Machine-learning estimates, not calculations

When a Sc_Mg substitution paired with an extra, interstitial Cl atom in MgO [Fm-3m] is calculated with surrogate HSE06, the binding energy (positive if they attract) (Sc_Mg(+1) + Cl_i(0) → Sc_Mg–Cl_i(+1)) is 0.22 eV.
When one Cl atom in place of a host P atom paired with the Ge_Ga substitutional defect at nearest-neighbour distance in cubic GaP is calculated with estimated HSE06, the pair binding energy (Cl_P(+1) + Ge_Ga(+1) → Cl_P–Ge_Ga(+2)) is -0.18 eV.
When a single Na interstitial in the first coordination shell of interstitial O in 2H-WSe2 [P63/mmc] is calculated with estimated HSE06, the binding energy associated with Na_i(+1) + O_i(-2) → Na_i–O_i(-1) is 1.03 eV.
We ran ML-estimated HSE06 on the 1NN complex of the Ni_i defect with the Ni interstitial in diamond cubic Si [Fd-3m] and found that its binding energy (positive if they attract) (between neutral defects) is 0.12 eV.